Approximate values from a learned model for known or invented materials (not first-principles results)

formula; symmetry; theory; remark; estimated band gap [eV]
NdAsSe; Amm2, no. 38; ML-GW (G₀W₀@HSE06); 4f levels left out; 0.6